formula & space group & functional & remark & result \\
\hline
GaP/In0.1875Al0.8125As0.125Sb0.875 on GaSb(001) & - & ML-HSE06+SOC & this method failed a lab check & hole barrier from the first layer into the second -0.06 eV \\
Ba21Mn8C12Bi7 & No. 225 & ML-r²SCAN & - & estimated band gap 0.00 eV \\
ML ZrNCl contacted by ZrTe2 & - & ML-r²SCAN+rVV10 & - & unrelaxed work of separation 0.21 J/m² \\
Sc3Ni4Si4 (scandium nickel silicide) & No. 71 & ML-r²SCAN+rVV10 & - & bulk modulus 153 GPa \\